rhombohedral KO$_8$S$_2$Y in R$\bar{3}$, no. 148 by ML-r2SCAN shifted to the HSE06 gap -> optical birefringence (λ → ∞) 0.0144
orthorhombic Be$_2$OS in Cmc2$_1$, no. 36 by ML-r2SCAN shifted to the HSE06 gap -> optical birefringence (λ → ∞) 0.037
trigonal HO$_6$TaW in P3, no. 143 by ML-r2SCAN shifted to the HSE06 gap -> optical birefringence (λ → ∞) 0.095
Ba5Y2Al2ZrO13 in P63/mmc by ML-r2SCAN shifted to the HSE06 gap -> optical birefringence (λ → ∞) 0.0173
orthorhombic Ag$_3$GePSe$_3$Te in P2$_1$2$_1$2$_1$, no. 19 by ML-r2SCAN+rVV10 shifted to the HSE06 gap -> optical birefringence (λ → ∞) 0.233
monoclinic Br$_6$PaPb in C2/m, no. 12 by ML-r2SCAN+rVV10 shifted to the HSE06 gap -> optical birefringence (λ → ∞) 0.059
monoclinic ordered Cs$_{0.4}$Na$_{0.6}$H in C2/m, no. 12 by ML-r2SCAN+rVV10 shifted to the HSE06 gap -> optical birefringence (λ → ∞) 0.0124
K2CeLaN4 in P2/m by ML-r2SCAN shifted to the HSE06 gap -> optical birefringence (λ → ∞) 0.52
monoclinic AgCa$_5$Cl$_{12}$ in C2/m, no. 12 by ML-r2SCAN+rVV10 shifted to the HSE06 gap -> optical birefringence (λ → ∞) 0.150
Tl2Ce3OF12 in R-3m by ML-r2SCAN shifted to the HSE06 gap -> optical birefringence (λ → ∞) 0.082
rhombohedral I$_6$InK$_2$Sc in R3, no. 146 by ML-r2SCAN+rVV10 shifted to the HSE06 gap -> optical birefringence (λ → ∞) 0.0206
rhombohedral NaRhSSe in R3m, no. 160 by ML-r2SCAN+rVV10 shifted to the HSE06 gap -> optical birefringence (λ → ∞) 0.55
rhombohedral H$_8$N$_4$O$_4$STi in R3, no. 146 by ML-r2SCAN+rVV10 shifted to the HSE06 gap -> optical birefringence (λ → ∞) 0.074
monoclinic Cl$_2$Sr$_3$Te$_2$ in C2/m, no. 12 by ML-r2SCAN+rVV10 shifted to the HSE06 gap -> optical birefringence (λ → ∞) 0.064
rhombohedral ordered SrSn$_3$Te$_{2.4}$S$_{1.6}$ in R3, no. 146 by ML-r2SCAN+rVV10 shifted to the HSE06 gap -> optical birefringence (λ → ∞) 0.246
triclinic Br$_6$H$_{22}$Mn$_{26}$S$_4$Sb$_2$ in P$\bar{1}$, no. 2 by ML-r2SCAN shifted to the HSE06 gap with spin–orbit coupling -> optical birefringence (λ → ∞) 0.178
Cs2Rb3KH6 in C2/m by ML-r2SCAN+rVV10 shifted to the HSE06 gap -> optical birefringence (λ → ∞) 0.0031
trigonal Ac$_6$MgSe$_{14}$Te$_2$ in P3, no. 143 by ML-r2SCAN+rVV10 shifted to the HSE06 gap -> optical birefringence (λ → ∞) 0.089
orthorhombic Ag$_4$O$_3$Sr in Cmcm, no. 63 by ML-r2SCAN shifted to the HSE06 gap -> optical birefringence (λ → ∞) 0.073
hexagonal AgO$_2$Sc in P6$_3$/mmc, no. 194 by ML-r2SCAN shifted to the HSE06 gap -> optical birefringence (λ → ∞) 0.081
Pr₃ErO₆ in P222₁, No. 17 by ML-r2SCAN shifted to the HSE06 gap -> optical birefringence (λ → ∞) 0.0096
triclinic C$_4$H$_6$Ti$_4$O$_7$ in P$\bar{1}$, no. 2 by ML-r2SCAN+rVV10 shifted to the HSE06 gap -> optical birefringence (λ → ∞) 0.35
Cs2NaCr(CN)6 in P21/c by ML-r2SCAN shifted to the HSE06 gap -> optical birefringence (λ → ∞) 0.0085
K5IO6 in R-3c by ML-r2SCAN shifted to the HSE06 gap -> optical birefringence (λ → ∞) 0.0112